Estimated by a model fitted to DFT

| formula | method | remark | work of separation [J/m²] |
|---|---|---|---|
| Pm-3m HfRu(110) on Pnma PbBr2(101) | estimated r²SCAN+rVV10 | this method failed a lab check: work of separation | 1.45 |
| Im-3m Nb (100) on a R-3m HgIn (01-12) substrate | estimated r²SCAN+rVV10 | - | 2.62 |